These calculated values have been blurred a little, so none is exact

Crystal; Space group; Case; Method; Remark; Result
low quartz (silicon(IV) oxide); -; F atom occupying an O lattice site next to a Sn atom occupying a Si lattice site; approximate DFT-HSE06; the host may rearrange around F_O(0); binding energy (positive if they attract) (between neutral defects) 2.62 eV
zinc-blende ZnSe; F-43m; zinc divacancy; approximate DFT-HSE06; "v_Zn–v_Zn(0) can rearrange into a lower defect; the host may rearrange around v_Zn–v_Zn(0); v_Zn–v_Zn can rearrange into a lower defect"; binding energy (positive if they attract) (between neutral defects) 1.33 eV
4H-SiC; P63mc; Sc on Si's site next to interstitial F; approximate DFT-HSE06; -; binding energy (positive if they attract) (Sc_Si(-1) + F_i(-1) → Sc_Si–F_i(-2)) -0.15 eV
diamond cubic elemental silicon; Fd-3m; Zn at a substitutional site next to the Cu interstitial; approximate DFT-HSE06; -; binding energy (positive if they attract) (Fermi level at mid-gap) 0.88 eV
wurtzite GaN; P63mc; Be on Ga's site next to a vacancy of N; approximate DFT-HSE06; -; binding energy (positive if they attract) (Fermi level at the conduction band's bottom) 1.19 eV
indium gallium zinc oxide; P2/m; Zn-on-Ga antisite defect next to a vacancy on the Ga sublattice, alloy with ordered site occupancy; approximate DFT-HSE06; "the host may rearrange around Zn_Ga–v_Ga(0); the host may rearrange around v_Ga(0); v_Ga can rearrange into a lower defect"; binding energy (positive if they attract) (Zn_Ga(0) + v_Ga(0) → Zn_Ga–v_Ga(0)) 0.96 eV
HfO2; Pca21; vacancy of Hf next to interstitial H; approximate DFT-HSE06; "v_Hf(-4) may not be converged; v_Hf can rearrange into a lower defect"; binding energy (positive if they attract) (v_Hf(-4) + H_i(+1) → v_Hf–H_i(-3)) 2.29 eV
wurtzite zinc monoxide; -; N atom occupying an O lattice site next to a S atom occupying an O lattice site; approximate DFT-HSE06; N_O–S_O can rearrange into a lower defect; binding energy (positive if they attract) (N_O(0) + S_O(0) → N_O–S_O(0)) -0.14 eV
zinc-blende indium monophosphide; -; Zn atom occupying an In lattice site next to a Zn atom occupying an In lattice site; approximate DFT-HSE06; -; binding energy (positive if they attract) (Zn_In(-1) + Zn_In(-1) → Zn_In–Zn_In(-2)) -0.41 eV
anatase titanium(IV) oxide; I41/amd; Al atom occupying a Ti lattice site next to a Nb atom occupying a Ti lattice site; approximate DFT-HSE06; -; binding energy (positive if they attract) (between neutral defects) 2.93 eV
2H-aluminium nitride; -; Y atom occupying an Al lattice site next to a Zn atom occupying an Al lattice site; approximate DFT-HSE06; -; binding energy (positive if they attract) (between neutral defects) 0.01 eV
zinc-blende gallium monophosphide; -; Cd atom occupying a Ga lattice site next to a Cd atom occupying a Ga lattice site; approximate DFT-HSE06; -; binding energy (positive if they attract) (between neutral defects) -0.14 eV
zinc-blende boron monoarsenide; -; C atom occupying an As lattice site next to a vacancy on the As sublattice; approximate DFT-HSE06; "C_As–v_As(0) can rearrange into a lower defect; v_As(0) can rearrange into a lower defect"; binding energy (positive if they attract) (Fermi level at mid-gap) 0.81 eV
ordered Hf0.5Zr0.5O2; Pc; C atom occupying an O lattice site next to an Y atom occupying a Zr lattice site, alloy with ordered site occupancy; approximate DFT-HSE06; -; binding energy (positive if they attract) (C_O(0) + Y_Zr(-1) → C_O–Y_Zr(-1)) -0.06 eV
β-Ga2O3; C2/m; N on O's site next to a vacancy of Ga; approximate DFT-HSE06; "N_O–v_Ga can rearrange into a lower defect; v_Ga(+1) can rearrange into a lower defect; the host may rearrange around v_Ga(+1); v_Ga can rearrange into a lower defect"; binding energy (positive if they attract) (N_O(+2) + v_Ga(+1) → N_O–v_Ga(+3)) 5.59 eV
cubic scandium(III) oxide; -; F atom occupying an O lattice site next to a vacancy on the O sublattice; approximate DFT-HSE06; -; binding energy (positive if they attract) (F_O(+1) + v_O(0) → F_O–v_O(+1)) -0.02 eV
zircon-type hafnium(IV) silicate; -; N atom occupying an O lattice site next to a Si-on-Hf antisite defect; approximate DFT-HSE06; -; binding energy (positive if they attract) (N_O(-1) + Si_Hf(-1) → N_O–Si_Hf(-2)) 0.46 eV
h-BN; P63/mmc; B on N's site next to Mg on B's site; approximate DFT-HSE06; -; binding energy (positive if they attract) (B_N(0) + Mg_B(-1) → B_N–Mg_B(-1)) 1.98 eV
zircon (ZrSiO4); -; vacancy on the O sublattice next to the H interstitial; approximate DFT-HSE06; -; binding energy (positive if they attract) (v_O(-2) + H_i(-1) → v_O–H_i(-3)) 0.94 eV
diamond (carbon); -; As at a substitutional site next to O at a substitutional site; approximate DFT-HSE06; As_C–O_C(0) has rearranged away from the named sites; binding energy (positive if they attract) (Fermi level at mid-gap) 2.28 eV
ZB gallium monoarsenide; -; O atom occupying an As lattice site next to a vacancy on the Ga sublattice; approximate DFT-HSE06; "the host may rearrange around O_As(-1); v_Ga can rearrange into a lower defect"; binding energy (positive if they attract) (Fermi level at the conduction band's bottom) 1.34 eV
alpha-Al2O3; R-3c; F on O's site next to Zn on Al's site; approximate DFT-HSE06; -; binding energy (positive if they attract) (between neutral defects) 8.04 eV
calcium difluoride; Fm-3m; vacancy on the Ca sublattice next to a native F interstitial; approximate DFT-HSE06; -; binding energy (positive if they attract) (v_Ca(-2) + F_i(0) → v_Ca–F_i(-2)) 0.1 eV
hexagonal La2O3; P-3m1; Sr on La's site next to Y on La's site; approximate DFT-HSE06; -; binding energy (positive if they attract) (Fermi level at mid-gap) 0.26 eV